Learned estimates of DFT results for real and hypothetical materials.

Calculations on Ba on O's site in Au2(SeO3)2(SeO4) in Cmc21 with ML-hybrid DFT (HSE06) (remark: further charges may be stable) yield a transition level above valence band (0/-1) of 2.27 eV. Calculations on a (100)-oriented surface of tetragonal SrHfO3 (strontium hafnium oxide) in #140 with ML-DFT (r2SCAN) yield an ionization potential of 6.08 eV. Calculations on the interface between W(110) and TiO2-terminated SrTiO3(001) with ML-r²SCAN+rVV10 with HSE06 band edges yield an electron barrier of 0.16 eV. Calculations on Mo5Ge3(100) grown on Ni2Ge(001) with ML-r²SCAN+rVV10 (remark: this method failed a lab check) yield a work of separation of 3.65 J/m². Calculations on amorphous Ga59Ti41 oxide with ML-DFT (r2SCAN) (remark: a learned potential made the glass) yield an estimated gap with tail states of 3.13 eV. Calculations on a missing hydrogen atom (V_H) in triclinic C18H15Cl3O2 in #2 with ML-r²SCAN+rVV10 with HSE06 band edges (remark: further charges may be stable) yield a transition level above valence band (0/-1) of 2.86 eV. With ML-hybrid DFT (HSE06), we obtain for Zn3SbI3 in Pm an electronic permittivity of 5.59. Calculations on glassy Zr0.49Al0.32Y0.19O1.75 with ML-r²SCAN with HSE06's shift (remark: a learned potential made the glass; this method failed a lab check) yield an estimated Tauc gap of 5.35 eV. Calculations on Hf on amorphous SiO2 with ML-DFT (r2SCAN) (remark: a learned potential made the glass) yield a unrelaxed work of separation of 3.22 J/m². Calculations on amorphous Ni40Zr31Li17P12 oxide with ML-r²SCAN+rVV10 (remark: a learned potential made the glass) yield a Young's modulus of 101 GPa. Calculations on AlAs1−xPx (x = 0.6875)/GaAs grown on GaP0.9375Sb0.0625(001) with ML-HSE06 + SOC (remark: this method failed a lab check) yield an electron barrier from the first layer into the second of 0.48 eV. Calculations on rhombohedral intermetallic AgFe3 in #166 with ML-DFT (r2SCAN) yield a shear modulus of 52 GPa.